Surrogate-model predictions for known or invented materials

Calculations on a tetragonal Th$_{2}$N$_{2}$Te (102)/triclinic magnesium pyrovanadate (001) stack with ML-r²SCAN+rVV10 (remark: this method failed a lab check) yield a W$_{sep}$ of 1.02 J/m².